Output of a DFT surrogate for real and hypothetical materials

We ran ML-r2SCAN meta-GGA on ordered InSi0.5Ge1.5S8 (space group P-1) and found that its Debye temperature (Θ_D) is 217 K.

We ran ML-r2SCAN meta-GGA on a Va_C^× center in C21H24O11 (space group P1) (C-rich growth conditions) and found that its unrelaxed defect formation energy is 4.37 eV.

We ran ML-r²SCAN+rVV10 with HSE06 band edges on Ta on Na's site in Na3TaTe4 (space group P-43m) (in the growth that favours it most) (remark: further charges may be stable) and found that its E_f(q = +1, E_F = E_VBM) is 1.32 eV.

We ran ML-HSE06+SOC on the InxGa1−xAs (x = 0.1875)/AlxGa1−xAs (x = 0.875) heterojunction, strained to GaAs (001) and found that its predicted band gap of the second layer is 1.97 eV.

When Cs4Na2MnSnF12 (space group P-1) is calculated with ML-r2SCAN meta-GGA, the ΔE to next VB (same spin) is 0.083 eV.

We ran ML-r2SCAN meta-GGA on CaTe4CuSn2 (space group R-3m) and found that its imaginary part of the dielectric constant due to interband transitions at 5 eV is 7.84.

We ran ML-DFT (PBEsol) on In8As7N (space group F-43m) and found that its net spin moment is 0.000 μ_B/atom.

We ran ML-r²SCAN+rVV10 on Co(0001) on Li2O(110) (antifluorite structure) (remark: this method failed a lab check) and found that its work of adhesion (lesser of the work of separation and twice the metal surface energy) is 1.25 J m-2.

We ran ML-r²SCAN+rVV10 on Y2Sc2Sn4Ge5Te11 (space group P2/m) and found that its imaginary part of the dielectric constant due to interband transitions at 1.5 eV is 22.9.

When La2Pt2Mg3 (space group C2/m) is calculated with ML-r2SCAN meta-GGA, the ρλ along the worst axis is 26.3 ×10⁻¹⁶ Ω m².

We ran ML-r2SCAN meta-GGA on B2Pd2O7 (space group P-62m) (T/K = 300) and found that its 100 × τ_4ph⁻¹/τ_total⁻¹ for heat-carrying modes is 5.72.

We ran ML-r²SCAN+rVV10 with HSE06 band edges on a Si_Al center in ordered In0.5Al0.5Sb (space group P-4m2) (in the growth regime where the defect forms most readily) (remark: further charges may be stable) and found that its E_f(q = +1, E_F = E_VBM) is 0.30 eV.

When the sodium gadolinium arsenide NaGdAs (space group I4/mmm) is calculated with ML-r²SCAN+rVV10, the energy of the lowest non-ferromagnetic order relative to the ferromagnetic state is -2 meV per magnetic atom.

When Y2Hf2Cu4Sn3Ge9 (space group I-4m2) is calculated with ML-r2SCAN meta-GGA, the μ_0M is 0.014 T.

We ran ML-r²SCAN+rVV10 on AuSb2F12 (space group P-1) and found that its predicted E_g^SOC is 1.34 eV.

We ran ML-r²SCAN+SOC on the rubidium calcium lead fluoride Rb2CaPbF6 (space group Fm-3m) and found that its SOC-induced spin-splitting parameter α (conduction band) is 0.0000 eV Å.